{"formula": "Hf6ErNaP2S21", "sg": "Cmce", "case": "calculated at 300 K", "xc": "ML-r²SCAN+rVV10", "isotopically pure lattice thermal conductivity [W/(m K)]": 1.74}
{"formula": "InP(110) contacted by TaPt2", "xc": "ML-r²SCAN", "interface energy [J/m²]": 0.91}
{"formula": "CaCu2Se3", "sg": "Imm2", "case": "neutral Cu vacancy (V_{Cu}), Cu-rich growth conditions", "xc": "ML-r²SCAN+rVV10", "defect formation energy [eV]": 0.78}
{"formula": "Nb2B3(010) [Cmcm]/YAlO3(001) [Pnma] Schottky contact", "xc": "ML-r²SCAN+rVV10 with HSE06 band edges", "remark": "this method failed a lab check", "electron barrier [eV]": 3.07}
{"formula": "GaCoCuSe4", "sg": "P4122", "xc": "ML-r²SCAN", "energy of formation [eV per atom]": -0.40}
{"formula": "SnZn15S16", "sg": "I-43m", "xc": "ML-r²SCAN", "mean lattice thermal conductivity with one isotope of each element at 300 K by the Boltzmann equation in r2SCAN [W/(m K)]": 10.0}
{"formula": "AlIrYb2", "sg": "Fm-3m", "case": "(111)-oriented surface", "xc": "ML-r²SCAN+rVV10", "work function [eV]": 3.00}
{"formula": "LaScO3/BaxSr1−xTiO3 (x = 0.5) interface (substrate: BaZr0.75Ti0.25O3(001))", "xc": "an ML model of a dielectric-dependent hybrid with spin–orbit coupling", "remark": "this method failed a lab check", "hole barrier from the first layer into the second [eV]": -0.45}